Approximate values: calculated results with some random noise added.

The short answer is that the approximate HSE06 hybrid DFT E_bind (positive if bound) for neutral pair from neutral constituents for the Na–Ge complex (Na_{i}–Ge_{Si}) in diamond cubic silicon (Fd-3m) is about 0.0 eV.
Within approximate PBE0, the (+/0) CTL above the VBM for substitutional Si on the Sn site in rutile tin dioxide (P42/mnm) comes to 1.0 eV.
What does approximate r²SCAN+rVV10 with HSE06 band edges give for the valence band lineup (PtS2 measured from Mo0.25W0.75Te2) of a Mo0.25W0.75Te2/PtS2 van der Waals heterostructure (remark: this method failed a lab check: barrier for holes)? about -1.72 eV.
The approximate HSE06 hybrid DFT functional places the migration barrier along [1 2 -1] for Mn interstitial migration in rhombohedral lanthanum aluminate (neutral, unpaired electrons: 1) at 1.6 eV.
The approximate HSE06 hybrid DFT prediction for the E_bind (positive if bound) for neutral pair from neutral constituents of W on In's site next to Zr on In's site in bixbyite In2O3 (Ia-3) is about -0.7 eV.
The minimum computed energy of the pair at 4.36 Å relative to the pair at its shortest separation (total charge -1) that approximate r2SCAN meta-GGA assigns to the Ti–Ga complex (Ti_{Si}–Ga_{Si}) in 4H-silicon carbide (P63mc) is -0.2 eV.
Based on approximate r2SCAN meta-GGA, the E_seg (relative to bulk In0.5Al0.5As) for a substitutional Ga impurity (Al or In site) at the In0.5Al0.5As/InP(001) interface (2D concentration of 1.43×10¹⁴ atoms per cm²) is estimated at about -0.08 eV.
[approximate PBE0] The (2+/+) CTL above the VBM for the Li–Fe complex (Li_{Ga}–Fe_{Ga}) in beta-gallium oxide is about 0.6 eV.
Question: For Mn in place of Ga or In at the interface of In0.25Ga0.75As on GaAs(001) (1.56×10¹⁴ per cm²), what is the energy of partitioning from GaAs into In0.25Ga0.75As in approximate HSE06 hybrid DFT? Answer: -0.21 eV.
The E_bind (positive if bound) for Na_{Mg} (q = -1) + V_{O} (q = +2) → (Na_{Mg}-V_{O}) (q = +1) for Na on Mg's site next to a vacancy of O in MgO (Fm-3m), according to approximate r2SCAN meta-GGA, is 1.03 eV.
For reference, the approximate r²SCAN+rVV10 with HSE06 band edges valence band lineup (KLaO2 measured from HfSe3) for KLaO2(10-14) on a HfSe3(001) substrate is 0.50 eV.
We consider N on Se's site next to a vacancy of Se in 2H-WSe2 (P63/mmc) (remark: N_Se–v_Se(-2) has its parts in two layers), for which the approximate HSE06 hybrid DFT (−/2−) CTL above the VBM is about 1.18 eV.
